# Estimates from a network trained on simulations for real and hypothetical materials (not simulated directly)

When rhombohedral Gd3ScO6 [R-3, rhombohedral] is calculated with ML-PBEsol, the frequency of the strongest IR mode is 307 cm^-1.
We ran ML-HSE06 on tetragonal ZrNb3In3Ru2Se2 [I4/mmm, tetragonal] and found that its predicted band-gap energy (incl. SOC) is 0.01 eV.
We ran ML-r²SCAN with spin–orbit coupling on triclinic Zr3H11N6O3PS2 [P-1, triclinic] and found that its valence-band spin splitting is 0.00 meV.
When hexagonal Sb3MnInS7 [P6_3, hexagonal] (300 K) is calculated with ML-r2SCAN, the % of heat-carrying phonon scattering from 4ph processes is 9.2.
When rhombohedral Ba2CaReO6 [R-3, rhombohedral] is calculated with ML-r2SCAN, the in-plane (ab) hole effective mass is 4.2 m0.
We ran ML-r2SCAN on Ni2Ta9O6 [P-62m] and found that its 44 component of the elastic stiffness tensor in Voigt notation is 101.7 GPa.
We ran ML-r2SCAN on Pd2Y2Ru5 [P-1] and found that its visible light transmittance of a 10 nm film is 13.7 %.
When rhombohedral Ti4C2ON [R-3m, rhombohedral] is calculated with ML-r2SCAN, the density of states at the Fermi energy is 0.379 per eV per atom.
When Pd2Fe2CuSb2 [R3m] is calculated with ML-r2SCAN, the mass density is 9.1 g/cc.
We ran ML-r2SCAN on tetragonal Zr4NbC5 [I4/mmm, tetragonal] and found that its ratio of absorption cross-section to particle volume for a small sphere suspended in water at wavelengths of 400 to 700 nm is 12.7 μm²/μm³.
We ran ML-r2SCAN on Rh7Pt3 [C2/m] and found that its real permittivity ε′ at 633 nm is -33.7.
When Mo2Sb [P-3m1] is calculated with ML-r2SCAN, the elastic modulus (E) is 150 GPa.
When orthorhombic K2RbOCl [Cmcm, orthorhombic] is calculated with ML-r²SCAN+rVV10, the predicted lowest direct bandgap is 1.34 eV.
When trigonal Ca2PdGe2 [P3m1, trigonal] is calculated with ML-r2SCAN, the ρλ product along the best axis is 15.7 ×10⁻¹⁶ Ω m².
When Li3Sc3ZrS8 [R-3m] (at 300 K) is calculated with ML-r2SCAN, the coherence contribution to lattice thermal conductivity in percent is 14.7.
When Bi2NiSn [P-6m2] is calculated with ML-r2SCAN, the visible light transmittance of a 10 nm film is 18.3 %.
When orthorhombic Li2CoN [Immm, orthorhombic] is calculated with ML-r2SCAN, the imaginary part of the relative permittivity at 633 nm is 8.8.
We ran ML-r²SCAN+rVV10 on hexagonal SrAgBi [P6_3/mmc, hexagonal] and found that its mean sound velocity v_m is 2.07 km s⁻¹.
We ran ML-r²SCAN shifted to the HSE06 gap on monoclinic Na2CO3 [P2_1/c, monoclinic] and found that its lowest photon energy with direct absorption coefficient α_dir ≥ 10 μm⁻¹ is 8.21 eV.
When Si22H32Na2O16 [P-1] is calculated with ML-r²SCAN+rVV10 shifted to the HSE06 gap, the refractive index in the long-wavelength limit is 1.71.
We ran ML-r2SCAN on hexagonal Y6NiAl2 [P-62m, hexagonal] and found that its visible light transmittance of a 10 nm film is 33.6 %.
When orthorhombic Ir3Ni4Si4 [Immm, orthorhombic] is calculated with ML-r2SCAN, the lowest bare plasma energy over all polarisations is 2.87 eV.
We ran ML-r²SCAN+rVV10 on orthorhombic Sc3InSe4 [Pmm2, orthorhombic] and found that its density of states at the Fermi energy is 0.305 per eV per atom.
When a film of ErBi on Ga2AsSb(001) is calculated with ML-r²SCAN with HSE06 band edges (remark: this method failed a lab check; 4f levels left out), the barrier height Φ_Bp is 0.43 eV.